Crystal  Space group  Functional  Result
Cs$_{2}$Sb$_{2}$OF$_{10}$  P2/c  ML-r2SCAN  shear modulus G 8.0 GPa
Cs$_{7}$Ag$_{7}$O$_{16}$ (001) surface  C2/m  ML-r2SCAN+U  surface energy γ 0.18 J/m2
IrCu$_{3}$Zn$_{2}$ScTm$_{4}$ (001) surface  P$\bar{1}$  ML-r2SCAN  surface energy γ 1.32 J/m2
SnNiMg$_{3}$O$_{6}$  R$\bar{3}$c  ML-r2SCAN+U  average electron effective mass 0.37 m_0